Surrogate-model predictions

Within surrogate HSE06, H on Si's site next to Pd on Si's site in 4H-SiC is found to have a binding energy (positive if they attract) (H_Si(-1) + Pd_Si(0) → H_Si–Pd_Si(-1)) of 1.13 eV. Within ML-HSE06, Sc on the Al sublattice and K occupying one Al site on neighbouring sites in theta-Al2O3 (C2/m) is found to have a binding energy (attraction positive) for K_Al(0) + Sc_Al(0) → K_Al–Sc_Al(0) of 0.34 eV. A complex of C on the O site and a K_Si substitution in zircon, ZrSiO4 was studied in ML-estimated HSE06, where its binding energy (positive if they attract) (C_O(-2) + K_Si(-3) → C_O–K_Si(-5)) equals -2.21 eV. Within ML-predicted HSE06, the 1NN complex of a single Ag atom replacing Si with a single Si vacancy in c-Si is found to have a fixed-charge binding energy (q = +1) of 3.01 eV.